Estimates, from a fitted model

The room-temperature ML-estimated lattice constant a of SrAg1.76Au0.06Sb2 (space group P4/nmm, tetragonal) is 4.559 Å.
The ML-estimated band gap of DyTi0.98Zr0.02O3Cl is 3.23 eV.
What's the ML-estimated modulus of compression of SiSeO4? It's 43.7 GPa.
We take the ML-estimated lattice constant a of TiInCo [F-43m, cubic] to be 0.74 nm.
Q: What is the ML-estimated hardness of Hf3AlC [Pm-3m, cubic]?
A: 907 HV.
The ML-estimated band gap of Ga0.4In0.6S2Cu is usually quoted as 1.59 electron-volts.
Datasheet — Li0.24Ag0.76GaSe2
ML-estimated bandgap ........ 2.13 eV
For MnYS4: ML-estimated incompressibility ≈ 61 GPa